Machine-learning estimates, not calculations

We ran ML-r2SCAN+rVV10 on P6₃/mmc Co (0001) on Pm3̄m VIr₃ (110) and found that its ideal work of separation (W_sep) is 4.5 J m-2. When Fm3̄m TiN (100) on R3̄m Sr₂NBr (101̄1) is calculated with ML-r2SCAN+rVV10 (remark: this method failed a lab check: work of separation), the ideal work of separation (W_sep) is 0.5 J m-2. We ran ML-r2SCAN+rVV10 on F4̄3m NiMnSb (110) on Fm3̄m TiC (100) and found that its ideal work of separation (W_sep) is 2.1 J m-2. When P6/mmm CoSn(0001) on F-43m BN(111)B is calculated with ML-r2SCAN+rVV10 (remark: this method failed a lab check: work of separation), the ideal work of separation (W_sep) is 3.3 J m-2. When P63/mmc Lu(0001) on Fm-3m BaS(100) is calculated with ML-r2SCAN+rVV10 (remark: this method failed a lab check: work of separation), the ideal work of separation (W_sep) is 1 J m-2. When Pm3̄m AuZn (100) on Imm2 Cu₂GeTe₃ (010) is calculated with ML-r2SCAN+rVV10, the ideal work of separation (W_sep) is 1.2 J m-2. When the Ir (001)–PbO (001) interface is calculated with ML-r2SCAN+rVV10 (remark: this method failed a lab check: a work of adhesion's change between two substrates), the separation work is 1.3 J m-2. When Pm3̄m NdCd (111) on Fddd RuGa₂ (001) is calculated with ML-r2SCAN+rVV10 (remark: this method failed a lab check: work of separation), the ideal work of separation (W_sep) is 2.6 J m-2. When P6₃/mmc MnAs (101̄0) on Pnma La₂TiO₅ (001) is calculated with ML-r2SCAN+rVV10 (remark: this method failed a lab check: work of separation), the ideal work of separation (W_sep) is 1.3 J m-2. We ran ML-r2SCAN+rVV10 on Fm3̄m Ag (100) on Fm3̄m Rh₂P (111) and found that its ideal work of separation (W_sep) is 2.2 J m-2. We ran ML-r2SCAN+rVV10 on P6₃/mmc Co (101̄1) on Im3̄m Na (111) and found that its ideal work of separation (W_sep) is 1.5 J m-2. When the Ni (111)–Mo-ended MoB₂ (0001) interface is calculated with ML-r2SCAN+rVV10 (remark: this method has passed no lab check, and failed one on pairs that react), the separation work is 4.8 J m-2. When P6₃/mmc Ti₂InN (0001) on Pm3̄m LaCd (100) is calculated with ML-r2SCAN+rVV10, the ideal work of separation (W_sep) is 2.8 J m-2. We ran ML-r2SCAN+rVV10 on P-62m Pd2Ge(10-10) on I4/mmm TiH2(101) and found that its ideal work of separation (W_sep) is 2.2 J m-2. We ran ML-r2SCAN+rVV10 on F4̄3m InSb (100) on P4₂/mnm TiO₂ (100) and found that its ideal work of separation (W_sep) is 0.5 J m-2. We ran ML-r2SCAN+rVV10 on P6/mmm SrAg5(0001) on C2/c Ta2O5(100) (remark: this method failed a lab check: work of separation) and found that its ideal work of separation (W_sep) is 1.2 J m-2. We ran ML-r2SCAN+rVV10 on Pm3̄m MgAu (111) on Fm3̄m LaH₂ (111) and found that its ideal work of separation (W_sep) is 1.7 J m-2. When the Cu (001)–LaPO₄ (001) interface is calculated with ML-r2SCAN+rVV10 (remark: this method failed a lab check: a work of adhesion's change between two substrates), the separation work is 0.8 J m-2. When I4/mcm Fe₂B (211) on R3̄m PdCoO₂ (0001) is calculated with ML-r2SCAN+rVV10, the ideal work of separation (W_sep) is 4.9 J m-2. When Fm3̄m MgO (100) on Fdd2 Sr₃As₄ (010) is calculated with ML-r2SCAN+rVV10, the ideal work of separation (W_sep) is 0.4 J m-2. We ran ML-r2SCAN+rVV10 on I4̄3d Y₂C₃ (110) on P4/mmm FeNi (100) and found that its ideal work of separation (W_sep) is 2.8 J m-2. When P4₂/mnm TaO₂ (100) on P6̄m2 MoC (101̄1) is calculated with ML-r2SCAN+rVV10, the ideal work of separation (W_sep) is 2.7 J m-2. When Fm3̄m ZrC (100) on I4/mmm NbGa₃ (112) is calculated with ML-r2SCAN+rVV10, the ideal work of separation (W_sep) is 2.1 J m-2. We ran ML-r2SCAN+rVV10 on P6̄m2 ZrTe (112̄0) on I4/mmm In (001) and found that its ideal work of separation (W_sep) is 1.3 J m-2.